Rough figures, taken from calculations and perturbed at random

[approximate HSE06] alpha-Al2O3 (R-3c), N on the O site beside a F_O substitution: ε(+3/+2) referenced to the valence band edge = 0.7 eV
[approximate HSE06] bixbyite Y2O3, F_O-V_O pair: transition level above valence band (+3/+2) = 2.72 eV
[approximate HSE06] monoclinic HfO2 (P21/c), C on O's site next to Ta on Hf's site: transition level above valence band (+4/+3) = 2.38 eV
[approximate HSE06] HfZrO4 (Pc), complex of C on the O site and Sr on the Hf site, an ordered alloy (remark: the host may rearrange around C_O–Sr_Hf(+2)): ε(+2/0) above the valence band maximum = 2.88 eV